Rough figures, taken from calculations and perturbed at random

monoclinic hafnium(IV) oxide, pair made of an In atom occupying a Hf lattice site and a La atom occupying a Hf lattice site by approximate hybrid DFT (HSE06) (remark: the host may rearrange around In_Hf–La_Hf(+2); the host may rearrange around In_Hf–La_Hf(+1); a lower state of In_Hf–La_Hf(+1) may be missing) → (2+/1+) CTL below the CBM 5.48 eV
4H-carborundum, pair made of a Be atom occupying a Si lattice site and a Ga atom occupying a Si lattice site by approximate hybrid DFT (HSE06) → (0/1-) CTL below the CBM 2.92 eV